{"compound": "SrCdSi2P4", "space_group": "I-4", "method": "ML-r2SCAN meta-GGA", "mean electron effective mass [m_e]": 0.44}
{"compound": "Ba3Ge2Ga6O16", "space_group": "P-1", "system": "neutral O vacancy, O-rich", "method": "ML-r2SCAN meta-GGA", "formation energy [eV]": 3.49}
{"compound": "TaS2/ML MoS2 junction", "method": "ML-r2SCAN+rVV10", "unrelaxed work of separation [J/m²]": 0.32}
{"compound": "W5Si3 on ZnO(10-10)", "method": "ML-r2SCAN with HSE06 band edges", "remark": "this method failed a lab check", "electron barrier [eV]": -0.11}
{"compound": "In0.3125Al0.6875As0.375Sb0.625/CdSe heterojunction, pseudomorphic on InAs(001)", "method": "ML-HSE06 + spin-orbit coupling", "remark": "this method failed a lab check", "electron barrier from the first layer into the second [eV]": -1.03}
{"compound": "Li4LaO2 (lithium lanthanum oxide)", "space_group": "R-3m", "system": "(10-17) face", "method": "ML-r2SCAN meta-GGA", "work function [eV]": 2.41}
{"compound": "Ba2SrMoO6 (barium strontium molybdenum oxide)", "space_group": "I4/m", "system": "Sr vacancy, growth conditions giving the lowest defect formation energy", "method": "ML-r2SCAN with HSE06 band edges", "remark": "further charges may be stable", "formation energy with Fermi level in mid gap [eV]": 1.21}
{"compound": "CrTeSe", "space_group": "Cm", "method": "ML-HSE06 hybrid DFT", "predicted band gap [eV]": 0.00}
{"compound": "Sr2CuGaO3S", "space_group": "P4/nmm", "system": "La replacing Sr", "method": "ML-r2SCAN with HSE06 band edges", "remark": "further charges may be stable", "transition level above valence band (+1/0) [eV]": 2.05}
{"compound": "ZrNi3 contact on Si (110), with P segregated at the interface", "method": "ML-r2SCAN meta-GGA", "interface energy [J/m²]": 0.08}
{"compound": "barium aluminum tantalate", "space_group": "Fm-3m", "system": "(311) face", "method": "ML-r2SCAN meta-GGA", "surface energy [J/m2]": 1.27}
{"compound": "BaSi2O2N2", "space_group": "Pbcn", "system": "S on N's site", "method": "ML-HSE06 hybrid DFT", "remark": "further charges may be stable", "transition level above valence band (0/-1) [eV]": 4.34}
{"compound": "Sc3PS2", "space_group": "C2/m", "method": "ML-r2SCAN meta-GGA", "formation energy [eV/atom]": -2.03}
{"compound": "C5Cl6FAg3O3", "space_group": "P21/m", "method": "ML-r2SCAN+rVV10", "shear modulus [GPa]": 6.2}
{"compound": "Ti3MoH4 (titanium molybdenum hydride)", "space_group": "C2/m", "method": "ML-r2SCAN meta-GGA", "predicted band gap [eV]": 0.00}
{"compound": "Zr3O5(SO3)", "space_group": "Cmme", "system": "(100) face, from the bulk band edges", "method": "ML-r2SCAN meta-GGA", "ionization energy [eV]": 6.86}
{"compound": "Cd4Al6O13 (cadmium aluminum oxide)", "space_group": "I-43m", "system": "(110) face", "method": "ML-r2SCAN meta-GGA", "ionization energy [eV]": 6.24}
{"compound": "V6Fe6C", "space_group": "Fd-3m", "method": "ML-r2SCAN meta-GGA", "remark": "without LO-TO splitting", "highest zone-center phonon frequency [cm-1]": 609}
{"compound": "V2Mo2C3", "space_group": "C2/m", "system": "(20-1) surface", "method": "ML-r2SCAN meta-GGA", "work function [eV]": 4.11}
{"compound": "Pd5B2 on InGaP2(001)", "method": "ML-r2SCAN meta-GGA", "interface energy [J/m²]": 0.42}
{"compound": "a-Zn0.51B0.26Mg0.23O0.69N0.29", "method": "ML-r2SCAN+rVV10", "remark": "a learned potential made the glass", "Young's modulus [GPa]": 94}
{"compound": "Cs3Ca2I2Cl5", "space_group": "Amm2", "method": "ML-r2SCAN+rVV10", "mean electron effective mass [m_e]": 0.47}
{"compound": "La0.5Bi0.5ScO3/LaInO3 on KTa0.25Nb0.75O3(001)", "method": "an ML model of a dielectric-dependent hybrid + spin-orbit coupling", "remark": "this method failed a lab check", "electron barrier from the first layer into the second [eV]": 0.43}
{"compound": "HfVONS2", "space_group": "P21", "method": "ML-r2SCAN meta-GGA", "shear modulus [GPa]": 57}
{"compound": "GaAs (110) (F-43m)/BN (110) (F-43m) interface, coincidence cell 2", "method": "ML-r2SCAN+rVV10 with HSE06 band edges", "valence offset (film less substrate) [eV]": 2.41}
{"compound": "Ge3CrO8", "space_group": "Cmmm", "system": "at 300 K", "method": "ML-r2SCAN meta-GGA", "isotopically pure lattice thermal conductivity [W/(m K)]": 33}
{"compound": "Mo3W3Se4S8", "space_group": "P-3", "method": "ML-r2SCAN+rVV10", "hole mass [m_e]": 0.94}
{"compound": "AgBi2NbTe2O10", "space_group": "P-1", "system": "(110) face", "method": "ML-r2SCAN meta-GGA", "surface energy [J/m2]": 0.41}
{"compound": "MoS2 (0001) (R3m)/Mg2NF (001) (I41/amd) interface", "method": "ML-r2SCAN+rVV10 with HSE06 band edges", "valence offset (film less substrate) [eV]": -0.17}
{"compound": "BiSb3O9", "space_group": "P21/m", "method": "ML-r2SCAN meta-GGA", "hole mass [m_e]": 3.8}
{"compound": "FePt2Y", "space_group": "I4/mmm", "system": "(001) surface", "method": "ML-r2SCAN meta-GGA", "work function [eV]": 4.22}
{"compound": "V (110) in contact with CuAlO2 (01−12)", "method": "ML-r2SCAN+rVV10 with HSE06 band edges", "electron barrier [eV]": 1.74}